Machine-learned estimates follow: all values approximate what the named method would give, and none is a calculation or measurement. Some random noise has been added.

The ML-r²SCAN result for the dopant segregation energy (best interface site relative to the semiconductor interior, negative if the interface is preferred) of an interstitial Li atom at the Ti$_{3}$Sb/Si(100) interface (remark: an idealized interface) is -0.39 eV.
The entry for an interstitial Sc atom at the Si(100) face beneath a layer of YGe (CrB type) (remark: an idealized interface) records the ML-r²SCAN interface segregation energy (lowest-energy interface site minus semiconductor bulk site) as -1.7 eV.
For C on As's site next to Pd on Ga's site in zinc-blende GaAs (F-43m), the binding energy (positive if they attract) (between neutral defects) expected from ML-HSE06 is -0.23 eV.
For an extra F atom between lattice sites at the boundary between Si(100) and a film of Ni (fcc) (remark: an idealized interface), the best-site segregation energy (interface minus semiconductor interior) expected from ML-r²SCAN is about -2.03 eV.
